Estimates, from a fitted model

ML-estimated rigidity modulus [GPa]:
TiBeSb2Ni2: 63
Ba3B2F12: 20.8
NbCr2PO8: 79
Rb2Hg2TeSe6: 10.1
Nd2NiGa12: 39.6
Co5SiB2 [#140]: 95
Mg3Al2Ge3O12: 85
CrSbPt [#225]: 34.1
Zr1.74Ni2Sn1.26: 67
Ba2HoZnSb3: 23.5
LaNb6Zn2Mo10: 69
Zn0.2Hg0.8S: 18.4
H4Li2Sr: 33.6
ordered NaGdZn0.5Cd1.5Se4: 17.7
Ir0.6LuMn1.4Si2: 76
Sr0.02Mg1.98Bi0.01Si0.49Sn0.5: 39.4
VPd2.85Ag0.15: 70
NbSi [#225]: 111
Dy2Ni1.89Co0.05Cd: 32.9
Cs3Ta9(TeSe8)4: 15.3
EuCd9Sb7: 15.6
YZr2C2: 90
Hf2Co2SiO8: 74
SmRh3N: 73